Rough figures, taken from calculations and perturbed at random

Formula	Space group	Case	Functional	Remark	Result
monoclinic ZrO$_{2}$	-	germanium–nitrogen defect pair (Ge$_\text{Zr}$–N$_\text{O}$)	approximate HSE06 hybrid DFT	Ge_Zr–N_O(+5) has rearranged away from the named sites	pairing energy ((Ge$_\text{Zr}$-N$_\text{O}$)$^{•••••}$ formed from Ge$_\text{Zr}^{×}$ + N$_\text{O}^{•••••}$, positive if bound) 1.81 eV
InP	-	germanium diffusing interstitially, charge state +2	approximate r2SCAN meta-GGA	-	E$_{mig}$ for 3D diffusion 1.33 eV
o-HfO$_{2}$	No. 29	nitrogen–scandium defect pair (N$_\text{O}$–Sc$_\text{Hf}$)	approximate HSE06 hybrid DFT	-	pairing energy ((N$_\text{O}$-Sc$_\text{Hf}$)$^{×}$ formed from N$_\text{O}^{•}$ + Sc$_\text{Hf}$′, positive if bound) 0.51 eV
BAs	No. 216	hydrogen diffusing interstitially, zinc-blende, charge state +1	approximate r2SCAN meta-GGA	-	E$_{mig}$ for 3D diffusion 0.36 eV
ZnS	F-43m	Cr migration by the interstitial mechanism, zinc-blende, charge +1, unpaired electrons: 5	approximate r2SCAN meta-GGA	-	E$_{mig}$ for 3D diffusion 0.97 eV
4H-SiC	-	magnesium–oxygen defect pair (Mg$_\text{Si}$–O$_\text{C}$)	approximate HSE06 hybrid DFT	-	pairing energy (neutral defects, positive if bound) 6.53 eV
alpha-quartz SiO$_{2}$	No. 154	sulfur–tin defect pair (S$_\text{O}$–Sn$_\text{Si}$)	approximate HSE06 hybrid DFT	-	pairing energy ((S$_\text{O}$-Sn$_\text{Si}$)$^{×}$ formed from S$_\text{O}^{×}$ + Sn$_\text{Si}^{×}$, positive if bound) 1.16 eV
ordered Hf$_{0.5}$Zr$_{0.5}$O$_{2}$	No. 7	scandium–vacancy defect pair (Sc$_\text{Hf}$–Va$_\text{O}$), alloy in an ordered configuration	approximate HSE06 hybrid DFT	-	(+/0) thermodynamic transition level above the valence band edge 4.09 eV
bixbyite In$_{2}$O$_{3}$	No. 206	titanium–zinc defect pair (Ti$_\text{In}$–Zn$_\text{In}$)	approximate HSE06 hybrid DFT	-	pairing energy ((Ti$_\text{In}$-Zn$_\text{In}$)$^{•}$ formed from Ti$_\text{In}^{•}$ + Zn$_\text{In}^{×}$, positive if bound) -0.04 eV
Si	-	vacancy–oxygen defect pair (Va$_\text{Si}$–O$_\text{i}$)	approximate HSE06 hybrid DFT	-	(+/0) thermodynamic transition level above the valence band edge 0.4 eV
cuprite Cu$_{2}$O	-	nitrogen–sodium defect pair (N$_\text{O}$–Na$_\text{Cu}$)	approximate HSE06 hybrid DFT	-	pairing energy ((N$_\text{O}$-Na$_\text{Cu}$)′ formed from N$_\text{O}$′ + Na$_\text{Cu}^{×}$, positive if bound) -0.8 eV
theta-Al$_{2}$O$_{3}$	No. 12	oxygen divacancy (Va$_\text{O}$–Va$_\text{O}$)	approximate HSE06 hybrid DFT	v_O–v_O(+4) has rearranged away from the named sites; v_O–v_O(+4) may not be converged	pairing energy ((Va$_\text{O}$-Va$_\text{O}$)$^{••••}$ formed from Va$_\text{O}^{••}$ + Va$_\text{O}^{••}$, positive if bound) -0.55 eV